Crystal; Space group; Method; Elastic tensor component C12 [GPa]
Al5Pd2Bi; No. 140; ML-DFT (r2SCAN); 69
CaLaAgSe3; Pnma; ML-r2SCAN+rVV10; 35
C16H10AgClN2O4; No. 7; ML-r2SCAN+rVV10; 13
MnFe3GeSi3; R3; ML-DFT (r2SCAN); 110
K2MnO3; No. 15; ML-DFT (r2SCAN); 32
Na4BiF8; No. 62; ML-r2SCAN+U; 29
Tl6WO12; No. 148; ML-DFT (r2SCAN); 117
BaLaRh2Ge2; Pc; ML-r2SCAN+rVV10; 46
Ti3O3N2; No. 63; ML-DFT (r2SCAN); 142
Cu13CrGe3Bi16; No. 218; ML-DFT (r2SCAN); 47
Sc3GaO; Pm-3m; ML-DFT (r2SCAN); 62
Li4Ni2S; No. 12; ML-DFT (r2SCAN); 32
ScPd6Ir5; No. 65; ML-DFT (r2SCAN); 164
LaPd6In2; No. 217; ML-DFT (r2SCAN); 100
SrNiOSe; Cmc21; ML-DFT (r2SCAN); 34
Dy5S7; No. 12; ML-DFT (r2SCAN); 58
ThOs2P2; No. 139; ML-DFT (r2SCAN); 170
Ti2MnFeBi2; I41md; ML-DFT (r2SCAN); 34
Sc4MnCo3CuRh5; No. 10; ML-DFT (r2SCAN); 117
YbPtIn2; No. 63; ML-DFT (r2SCAN); 60
TlBS6H3F5; No. 4; ML-r2SCAN+rVV10; 10
Te6CuIn; No. 123; ML-DFT (r2SCAN); 40
Sr6SiP2Th3; C2/m; ML-r2SCAN+rVV10; 19
Cu2Hf2O5; C2/m; ML-DFT (r2SCAN); 83